Predictions of a model fitted to DFT for possibly hypothetical materials (not first-principles results):

compound, symmetry, theory, cohesive energy [eV/atom]
Dy2Hf4Mg2Cd3In2, Pm, ML-r2SCAN, 3.7
LaPd6As4, P-6m2, ML-r2SCAN, 4.3
BaSc2F8, C2/m, ML-r2SCAN, 5.8
Nb3Se8Br4, P-1, ML-r2SCAN+rVV10, 4.0
Co2ZrGe, P63/mmc, ML-r2SCAN, 5.2
La2Sn4Ge2Au11C, P-4m2, ML-r2SCAN, 4.0
TlGa3Cu4Ge4Sb9P3, I4/mmm, ML-r2SCAN+rVV10, 3.4
Zr2TiAl, P63/mmc, ML-r2SCAN, 5.1
ordered Mg0.75Cd0.25O, I4/mmm, ML-r2SCAN, 4.6
La2C6Sb, R-3m, ML-r2SCAN, 6.6
Ir2VGa, Pbam, ML-r2SCAN, 6.0
LiAg2AuAl2O6, R-3m, ML-r2SCAN, 4.7
Nb2S5, Pm, ML-r2SCAN+rVV10, 5.2
TiCu4ZnAl2, P4/mmm, ML-r2SCAN, 3.8
AlNbMoO7, P2/c, ML-r2SCAN+rVV10, 6.4
Ba6IrAu3, P21/c, ML-r2SCAN, 3.5
RbHf6(CN2)2F21, Cm, ML-r2SCAN, 6.1
Ti2Te, Pnma, ML-r2SCAN, 4.4
InClBr, Pnna, ML-r2SCAN+rVV10, 2.9
Ag2Cu4Pb3Ga, P-4m2, ML-r2SCAN, 3.1
CaPd4Fe2Ga, P4/mmm, ML-r2SCAN, 4.2
Ta32TiMn30Re3As2, Cmmm, ML-r2SCAN, 5.8
Ba7La, Fm-3m, ML-r2SCAN, 2.2
Ac4YZrMn2N7, C2, ML-r2SCAN, 5.6
Hf3Cu2In3, P-62m, ML-r2SCAN, 4.5
CoAu2, I41/amd, ML-r2SCAN, 3.7
CsTaW3Te6S2, P-6m2, ML-r2SCAN+rVV10, 4.8
BaLaAsS, R3m, ML-r2SCAN+rVV10, 5.2
Cr2Pt5Ir, Amm2, ML-r2SCAN, 5.6
Pt7Si, C2/m, ML-r2SCAN, 5.8
CsAlAs2O7, Pbcm, ML-r2SCAN, 4.7
SrScC2, Pm, ML-r2SCAN+rVV10, 5.7